Compound	Space group	System	Method	Remark	Acceptor level (0/-) above E_v [eV]
CuVO3	R-3	N replacing O (N_O)	ML-r2SCAN with HSE06 band edges	further charges may be stable	0.25
NaPbB5O9	P21/c	N replacing O (N_O)	ML-r2SCAN with HSE06 band edges	further charges may be stable	1.63
Mg2GaPN4	Pmn21	interstitial Ga (Ga_i)	ML-r2SCAN with HSE06 band edges	further charges may be stable	3.70
Li2TiSi3Mo2O13	P21/m	H at an interstitial site (H_i)	ML-r2SCAN with HSE06 band edges	further charges may be stable	2.65